- Zn2Cu3O4Br2(001) slab (I4/mmm, tetragonal), from the bulk band edges: ML-r2SCAN meta-GGA electron affinity χ 5.46 eV
- Cs3CdH5(112) slab (I4/mcm, tetragonal), from the bulk band edges: ML-r2SCAN+rVV10 electron affinity χ 0.55 eV
- Pu2Mg2V2B3O14(22-3) slab (C2/m, monoclinic), from the bulk band edges: ML-r2SCAN+U electron affinity χ 4.82 eV
- Bi3YO6(111) slab (Ia-3, cubic), from the bulk band edges: ML-r2SCAN meta-GGA electron affinity χ 2.60 eV
- Sr3Co2O6(001) slab (I4/mmm, tetragonal), from the bulk band edges: ML-r2SCAN meta-GGA electron affinity χ 2.79 eV
- MgZnF6 (R-3), (01-12) surface, from the bulk band edges: ML-HSE06 hybrid DFT electron affinity χ 7.57 eV
- K3NbS4 (Pnma), (010) surface, from the bulk band edges: ML-r2SCAN+rVV10 electron affinity χ 2.04 eV
- CdCu4O5 (I-4m2), (1110) surface, from the bulk band edges: ML-HSE06 hybrid DFT electron affinity χ 4.11 eV
- CaPoO3(0001) slab (R-3, rhombohedral), from the bulk band edges: ML-r2SCAN meta-GGA electron affinity χ 1.33 eV
- Ba2InNbO6(10-1) slab (P21/c, monoclinic), from the bulk band edges: ML-r2SCAN meta-GGA electron affinity χ 2.14 eV
- AuMg2AlSe4(110) slab (I-42m, tetragonal), from the bulk band edges: ML-HSE06 hybrid DFT electron affinity χ 4.03 eV
- Ag2CuF4(31-1) slab (C2/m, monoclinic), from the bulk band edges: ML-HSE06 hybrid DFT electron affinity χ 4.67 eV
- ordered Ba1.5Sr0.5Si(011) slab (Ibam, orthorhombic), from the bulk band edges: ML-HSE06 hybrid DFT electron affinity χ 2.08 eV
- Mg4As6ON12(111) slab (P4/mmm, tetragonal), from the bulk band edges: ML-r2SCAN meta-GGA electron affinity χ 3.58 eV
- Zn2GaSbO6(001) slab (I4/m, tetragonal), from the bulk band edges: ML-HSE06 hybrid DFT electron affinity χ 4.53 eV
- Gd4SiO8(100) slab (Pnma, orthorhombic), from the bulk band edges: ML-r2SCAN meta-GGA electron affinity χ 1.08 eV
- Li2Dy6P2Se13(02-21) slab (P3c1, trigonal), from the bulk band edges: ML-r2SCAN+rVV10 (remark: 4f levels left out) electron affinity χ 3.71 eV
- C24H30N8O6S2 (P-1), (-121) surface, from the bulk band edges: ML-HSE06 hybrid DFT electron affinity χ 2.95 eV
- CaCuRu2O10(001) slab (Cmcm, orthorhombic), from the bulk band edges: ML-HSE06 hybrid DFT electron affinity χ 6.29 eV
- NaBiP2S6 (P-1), (011) surface, from the bulk band edges: ML-r2SCAN meta-GGA electron affinity χ 4.07 eV
- BaSrZrS2O2(021) slab (Cmm2, orthorhombic), from the bulk band edges: ML-r2SCAN+rVV10 electron affinity χ 2.60 eV
- Rb2CdSnTe4 (I-42m), (101) surface, from the bulk band edges: ML-r2SCAN+rVV10 electron affinity χ 3.56 eV
- PdCO3(10-14) slab (R-3c, rhombohedral), from the bulk band edges: ML-r2SCAN+U electron affinity χ 5.21 eV
- ordered Cd0.5Zn0.5Se(30-1) slab (Cm, monoclinic), from the bulk band edges: ML-HSE06 hybrid DFT electron affinity χ 4.39 eV